Values estimated by a neural network for possibly hypothetical materials (not calculations)

ML-DFT-r2SCAN gives Ba3Mg3Nb2Zn3Cu4 (P21/m) a highest plasma frequency of 2.7 eV.
ML-DFT-r2SCAN predicts that Hf6Ti19Mn3Sb5 (hafnium titanium manganese antimonide) (Fmm2) has a highest plasma frequency of 2.5 eV.